# Estimates from a network trained on simulations for possibly hypothetical materials (not first-principles results)

We ran ML-r2SCAN on cubic Ni4 Ti1 Zn1 in No. 216 and found that its imaginary part of the dielectric constant due to interband transitions at 3 eV is 17.3.
When orthorhombic As4 Pt1 Sr3 in No. 71 is calculated with ML-r2SCAN+rVV10, the imaginary part of the dielectric constant due to interband transitions at 3 eV is 9.3.
When hexagonal Cu1 Mg3 Pt1 Y3 Zn1 in No. 174 is calculated with ML-r2SCAN, the imaginary part of the dielectric constant due to interband transitions at 3 eV is 7.14.
We ran ML-r2SCAN on cubic Dy4 Mg12 Si1 in No. 229 and found that its imaginary part of the dielectric constant due to interband transitions at 3 eV is 10.0.
We ran ML-r2SCAN+rVV10 on monoclinic Ag2 Ca1 Pt2 in No. 11 and found that its imaginary part of the dielectric constant due to interband transitions at 3 eV is 11.0.
When orthorhombic Cu1 P4 Si3 in No. 31 is calculated with ML-r2SCAN, the imaginary part of the dielectric constant due to interband transitions at 3 eV is 12.2.
We ran ML-r2SCAN on hexagonal Ho1 In3 in No. 194 and found that its imaginary part of the dielectric constant due to interband transitions at 3 eV is 12.3.
When tetragonal Hf2 I1 Zr3 in No. 123 is calculated with ML-r2SCAN, the imaginary part of the dielectric constant due to interband transitions at 3 eV is 14.3.
We ran ML-r2SCAN on Rh2NiGa in Fm-3m and found that its imaginary part of the dielectric constant due to interband transitions at 3 eV is 15.0.
We ran ML-r2SCAN on TaNiIrPt in I-4m2 and found that its imaginary part of the dielectric constant due to interband transitions at 3 eV is 26.6.
When orthorhombic Au1 Ir16 Sc7 Sr16 in No. 74 is calculated with ML-r2SCAN, the imaginary part of the dielectric constant due to interband transitions at 3 eV is 10.5.
We ran ML-r2SCAN on orthorhombic Gd2 Si1 Te1 in No. 63 and found that its imaginary part of the dielectric constant due to interband transitions at 3 eV is 9.2.
When tetragonal Rh1 Sb1 W6 in No. 123 is calculated with ML-r2SCAN, the imaginary part of the dielectric constant due to interband transitions at 3 eV is 23.1.
When Y3PtCa5 in P-62m is calculated with ML-r2SCAN, the imaginary part of the dielectric constant due to interband transitions at 3 eV is 4.34.
When trigonal Bi1 Cd4 Sn2 Te2 in No. 164 is calculated with ML-r2SCAN+rVV10, the imaginary part of the dielectric constant due to interband transitions at 3 eV is 17.6.
We ran ML-r2SCAN+rVV10 on rhombohedral Hg1 Pm4 S2 in No. 166 and found that its imaginary part of the dielectric constant due to interband transitions at 3 eV is 6.85.